Estimates, from a fitted model

ML-estimated lattice thermal conductivity [W/(m K)]:
Rb5GeAs3, 0.47
Te$_3$V, 2.6
SbGeS3, 1.6
AgSb2, 1.0
Ho$_3$Te$_4$, 2.0
Sr$_{0.94}$Os$_{2.8}$Fe$_{1.2}$Sb$_{12.08}$, 1.6
AgBTe$_2$, 1.6
Bi$_2$Cd$_2$Sr, 1.1
GeNbRu$_2$, 6.8